Crystal	Symmetry	Case	Functional	Remark	Result
TcMoCsO₇	No. 31	-	ML-r²SCAN+U	-	formation energy -1.84 eV/atom
Al₄ZnTePdPt	No. 42	-	ML-r2SCAN	-	formation energy -0.55 eV/atom
Au₂SrBr₄F₄	No. 2	-	ML-r2SCAN	without LO-TO splitting	highest zone-center phonon frequency 463 cm-1
Fm-3m SrF2(111) on Fm-3m RbH(100)	-	-	ML-r²SCAN+rVV10 with HSE06 band edges	-	valence offset (film less substrate) -4.68 eV
gudmundite (FeSbS)	-	point defect P_S	ML-r²SCAN with HSE06 band edges	further charges may be stable	transition level above valence band (0/-1) 0.61 eV
Al₄InAgSe₈	No. 5	-	ML-r²SCAN and r²SCAN+rVV10	-	static dielectric constant 8.8
glassy Te-C (26 at.% C, balance Te, density 2.153 g/cm³)	-	-	ML-r²SCAN+rVV10	a learned potential made the glass	Young's modulus 29.4 GPa
ZrAl₂ZnN₄	No. 7	-	ML-r2SCAN	-	bulk modulus 178 GPa
Au₂ScY	No. 123	-	ML-r2SCAN	-	plasma frequency 5.26 eV
amorphous Co39Fe39Y22	-	-	ML-r2SCAN	a learned potential made the glass; the modulus is about 15% above a fully relaxed glass's	Young's modulus 92 GPa
ZnN₂O₆	No. 205	-	ML-r2SCAN	-	shear modulus 15.0 GPa
MgAg₂SiS₄	No. 31	point defect Ag_Mg, optimal growth conditions for forming the defect	ML-r²SCAN with HSE06 band edges	further charges may be stable	formation energy with Fermi level in mid gap -0.36 eV
Pt₃Pd₉Cu₃Ga₄Li₂	No. 6	-	ML-r2SCAN	-	predicted band gap 0.00 eV
InAs/Ga₀.₄₃₇₅In₀.₅₆₂₅P interface grown on GaAs(110)	-	-	ML-HSE06 + SOC	this method failed a lab check	hole barrier from the first layer into the second 0.84 eV
Li8Ba3Ca3Si4N12	C2/m	-	ML-HSE06	-	predicted band gap 3.09 eV
ZrLa₂O₅	No. 62	point defect N_O, optimal growth conditions for forming the defect	ML-r²SCAN with HSE06 band edges	further charges may be stable	formation energy with Fermi level in mid gap 1.13 eV